# Values estimated by a neural network for known or invented materials (not calculations)

Calculations on the LaScO3/BiLuO3 heterojunction (substrate: Ba0.5Pb0.5TiO3(001)) with an ML model of a dielectric-dependent hybrid + spin-orbit coupling (remark: this method failed a lab check) yield a valence band offset ΔE_v (positive if lower in the second layer) of -1.06 eV. Calculations on BiAlO3/K0.5Ag0.5TaO3 on SrTiO3(001) with an ML model of a dielectric-dependent hybrid + spin-orbit coupling (remark: this method failed a lab check) yield a valence band offset ΔE_v (positive if lower in the second layer) of 0.32 eV. With an ML model of a dielectric-dependent hybrid + spin-orbit coupling, we obtain for the Sr0.5Pb0.5SnO3/NaTaO3 heterojunction (substrate: SrTiO3(001)) (remark: this method failed a lab check) a valence band offset ΔE_v (positive if lower in the second layer) of 0.99 eV. Calculations on the β-AlGaO3/β-Ga2O3 heterojunction (substrate: β-Al0.5In0.5GaO3(010)) with an ML model of a dielectric-dependent hybrid + spin-orbit coupling (remark: this method failed a lab check) yield a valence band offset ΔE_v (positive if lower in the second layer) of -0.02 eV. Calculations on the β-AlGaO3/β-Ga2O3 heterojunction (substrate: β-Al1.25Ga0.75O3(−201)) with an ML model of a dielectric-dependent hybrid + spin-orbit coupling (remark: this method failed a lab check) yield a valence band offset ΔE_v (positive if lower in the second layer) of -0.22 eV. With an ML model of a dielectric-dependent hybrid + spin-orbit coupling, we obtain for the β-Al0.75In0.5Ga0.75O3/β-AlIn0.25Ga0.75O3 heterojunction (substrate: β-Al0.5In0.25Ga1.25O3(001)) (remark: this method failed a lab check) a valence band offset ΔE_v (positive if lower in the second layer) of 0.23 eV. With an ML model of a dielectric-dependent hybrid + spin-orbit coupling, we obtain for the K0.5Ag0.5NbO3/Sr0.5Pb0.5TiO3 heterojunction (substrate: SrSnO3(001)) (remark: this method failed a lab check) a valence band offset ΔE_v (positive if lower in the second layer) of -0.53 eV. Calculations on the β-(Al0.375Ga0.625)2O3/β-AlIn0.5Ga0.5O3 heterojunction (substrate: β-Ga2O3(010)) with an ML model of a dielectric-dependent hybrid + spin-orbit coupling (remark: this method failed a lab check) yield a valence band offset ΔE_v (positive if lower in the second layer) of 0.07 eV. With an ML model of a dielectric-dependent hybrid + spin-orbit coupling, we obtain for SrGeO3/SrZr0.25Ge0.75O3 on BiScO3(001) (remark: this method failed a lab check) a valence band offset ΔE_v (positive if lower in the second layer) of 0.12 eV. With an ML model of a dielectric-dependent hybrid + spin-orbit coupling, we obtain for SrSnO3/LaGa0.75In0.25O3 on GdScO3(001) (remark: this method failed a lab check) a valence band offset ΔE_v (positive if lower in the second layer) of -0.67 eV. With an ML model of a dielectric-dependent hybrid + spin-orbit coupling, we obtain for NaSbO3/CaZr0.75Ti0.25O3 on KSbO3(001) (remark: this method failed a lab check) a valence band offset ΔE_v (positive if lower in the second layer) of -0.40 eV. Calculations on the CaZr0.25Ti0.75O3/La0.5Bi0.5GaO3 heterojunction (substrate: Ba0.5Ca0.5SnO3(001)) with an ML model of a dielectric-dependent hybrid + spin-orbit coupling (remark: this method failed a lab check) yield a valence band offset ΔE_v (positive if lower in the second layer) of -0.63 eV.